These calculated values have been blurred a little, so none is exact.

At the approximate HSE06 level, the metastable transition level above valence band (+4/+3) for the Ta-C pair (TaHf–CO) in ordered Hf₀.₅Zr₀.₅O₂ (Pc, modeled as an ordered alloy) is 2.68 eV.
Estimated shift of the electron barrier for a-Ti₀.₅₀(Si,Ge)0.50/Si₀.₅Ge₀.₅ (wide contact sample 3, dopant: S on Ge, plane 5, site 8, NN: 1 Ge, 3 Si) (approximate r2SCAN (Ansatz, on VASP's structure)): about -0.5 eV.
The approximate HSE06 value of the energy relative to the main interface site (in place of Ge, in the first atomic layer of Ge) for an interfacial Bi_Ge or Bi_Si defect in the Ge/Si(110) heterostructure (at a coverage of 1.59 × 10¹⁴ atoms cm⁻²) is about -0.01 eV.
If approximate HSE06 is used for the H-Zr pair (Hᵢ–Zr_La) in hexagonal La₂O₃ (P3̄m1), the resulting binding energy (positive if they attract) (Zr_La(+1) + H_i(-1) → Zr_La–H_i(0)) is about 0.4 eV.
Using approximate r2SCAN, we find that the migration barrier (in all three dimensions) for interstitial Zr (Zrᵢ) diffusion in fluorite-type CaF₂ (Fm3̄m, 2+ charge state, unpaired electrons: 2) (remark: r2SCAN's barrier changed by -0.58 eV from the smaller supercell to the larger, so it may not be converged in the cell's size; The lowest form's or the saddle's largest moves, in the smaller cell and then in HSE06, add up to over 0.8 Å, so HSE06's value is less sure) is about 2.94 eV.
Turning to the H-Mg pair (Hᵢ–Mg_B) in zincblende BN, the approximate HSE06 binding energy (positive if they attract) (Mg_B(0) + H_i(+1) → Mg_B–H_i(+1)) amounts to 1.27 eV.
Method: approximate r2SCAN; property: segregation energy at the deepest site; structure: the Br impurity in Pt at T = 500 K; value: -0.9 eV.
Question: For the WTeSe/PdS₂ vdW heterojunction (remark: this method failed a lab check: barrier for holes), what is the hole barrier from the lower sheet into the upper in approximate r2SCAN+rVV10 with HSE06 band edges? Answer: -0.7 eV.
Density functional theory with approximate r2SCAN puts the transition level above valence band (-1/-2) for the vacancy-La pair (VO–LaAl) in corundum (Al₂O₃) at 7.17 eV.
With the approximate r2SCAN+rVV10 functional, the work of separation for La(001) on YOF(0001) (rhombohedral oxyfluoride structure) (remark: this method failed a lab check: a work of adhesion's change between two substrates) works out to about 0.99 J/m².
The approximate r2SCAN result for the migration barrier (within the (0 0 1) plane) of diffusion of Zn-site Ca via Zn vacancies in wurtzite ZnO (P6₃mc, 2- charge state) is 1.21 eV.
With exchange and correlation described by approximate HSE06+SOC, the electron barrier from the first layer into the second for InAs0.8125Sb0.1875/AlSb on GaSb(001) is about 1.20 eV.
